Machine-learning estimates, not calculations

| Compound | Functional | Remark | Ideal work of separation [J/m2] |
|---|---|---|---|
| Ir2Si (010) deposited on ZrSe3 (001) | estimated r²SCAN+rVV10 | this method failed a lab check: work of separation | 1.24 |
| Sn (101) deposited on HgIn (11-20) | estimated r²SCAN+rVV10 | - | 0.98 |